These calculated values have been blurred a little, so none is exact

At the approximate hybrid DFT (HSE06) level, the Sr–Ti complex (SrHf–TiHf) in ferroelectric orthorhombic hafnium(IV) oxide (remark: the host may rearrange around Sr_Hf–Ti_Hf(0)) shows a binding energy of the complex (> 0 is attractive) for neutral pair from neutral constituents of 0.7 eV.